Approximate values from a learned model for known or invented materials (not first-principles results)

With ML-r2SCAN shifted to the HSE06 gap, we obtain for RbAsO3 (space group P-1) an optical birefringence at 589 nm of 0.041.